Task: estimate the ML-HSE06 + spin-orbit coupling result for a Si0.90625Ge0.0625Sn0.03125/Ge0.40625Si0.59375 heterostructure, pseudomorphic on Si0.75Ge0.25(001) (remark: this method failed a lab check).
Answer: hole barrier from the first layer into the second -0.21 eV

Task: estimate the ML-r2SCAN+D3 result for amorphous As–Sb–Te–Se (30 at.% As, 15 at.% Sb, 35 at.% Te and 20 at.% Se) (remark: a learned potential made the glass).
Answer: estimated gap without tail states 1.17 eV

Task: estimate the ML-r2SCAN+rVV10 with HSE06 band edges result for cubic Ni(100) on a cubic NiO(100) substrate (remark: this method failed a lab check).
Answer: electron barrier 2.44 eV

Q: What does ML-DFT (r2SCAN) give for amorphous aluminum lanthanum oxynitride (Al0.71La0.29O0.913N0.391) (remark: a learned potential made the glass)?
A: The estimated gap with tail states is 2.88 eV.

Q: What does ML-DD-RSH-CAM give for a vacant P site in Ca3Al8P14 in #14 (remark: further charges may be stable)?
A: The transition level above valence band (+1/0) is 1.24 eV.

Task: estimate the ML-DFT (r2SCAN) result for the Sr2Pd3Zn5(110) surface in #72.
Answer: surface energy 0.90 J/m²

Q: What does ML-hybrid DFT (HSE06) give for YInWO6 in #13?
A: The estimated band gap is 4.54 eV.

Task: estimate the ML-r2SCAN+rVV10 result for amorphous Hf0.42Mg0.39Ti0.19Ox (remark: a learned potential made the glass).
Answer: formation energy -3.41 eV/atom

Task: estimate the ML-r2SCAN with HSE06's shift result for amorphous Si0.56Hf0.25B0.19Ox (remark: a learned potential made the glass; this method failed a lab check).
Answer: estimated Tauc gap 6.34 eV

Q: What does ML-r2SCAN with HSE06 band edges give for LaPd3 on GaN(10-10) (remark: this method failed a lab check)?
A: The electron barrier is 1.10 eV.

Q: What does ML-r2SCAN+rVV10 give for the Cs3TaSe4(110) surface in #217?
A: The ionization potential is 4.32 eV.

Task: estimate the ML-r2SCAN with HSE06 band edges result for a film of Hf3Si2 on AlGaN2(10-10) (remark: this method failed a lab check).
Answer: electron barrier 1.40 eV

Q: What does ML-r2SCAN+rVV10 with HSE06 band edges give for the Li-terminated γ-LiAlO2-type LiAlO2(101)–Zn(0001) interface?
A: The electron barrier is 2.55 eV.

Q: What does ML-r2SCAN+rVV10 give for AgMg(110) on Al-ended LiAlO2(101) (γ-LiAlO2 structure) (remark: this method failed a lab check)?
A: The work of separation is 1.57 J/m².

Q: What does ML-r2SCAN with HSE06 band edges give for substitutional Co on the Sr site in SrAu2Cl8 in #14 (remark: further charges may be stable)?
A: The transition level above valence band (0/-1) is 2.65 eV.

Task: estimate the ML-DFT (r2SCAN) result for Mn3Co2RuAs3 in #38.
Answer: plasma frequency 2.59 eV

Q: What does ML-r2SCAN+U and HSE06 give for Sm2(SeO4)3 in P21/c?
A: The static permittivity is 7.7.

Task: estimate the ML-DFT (r2SCAN) result for a film of TaRu on CdS(0001).
Answer: interface energy 0.21 J/m²

Task: estimate the ML-DFT (r2SCAN) result for LaPaO4 in #141.
Answer: mean electron mass 3.9 electron masses

Q: What does ML-r2SCAN+rVV10 give for a cubic LaBi(100)/hexagonal LiNbO2(0001) junction (remark: this method failed a lab check)?
A: The work of separation is 0.65 J/m².

Q: What does ML-hybrid DFT (HSE06) give for Pr6Hf10ZrO31 in Cmmm?
A: The electronic permittivity is 4.09.

Q: What does ML-DFT (r2SCAN) give for the LaZnB5O10(110) surface in #14?
A: The adsorption energy of H2O by r2SCAN is -1.06 eV.

Q: What does an ML model of a learned potential give for amorphous Ge17Sb10Se73?
A: The density is 4.30 g/cm³.

Q: What does ML-DFT (r2SCAN) give for Cd4TeSe3 in R3m?
A: The mean lattice thermal conductivity with one isotope of each element at 300 K by the Boltzmann equation in r2SCAN is 3.9 W/(m K).